Surrogate-model predictions

Pnma Sb$_{2}$Se$_{3}$(100) with a P6$_{3}$/mmc Pt$_{2}$Si$_{3}$(10-10) overlayer was studied in estimated r²SCAN+rVV10 (remark: this method failed a lab check: work of separation), where its work of separation per unit area equals 0.8 J m-2.
I4/mmm TiH$_{2}$(112) with a Pm-3m TmMg(110) overlayer was studied in estimated r²SCAN+rVV10, where its work of separation per unit area equals 2.2 J m-2.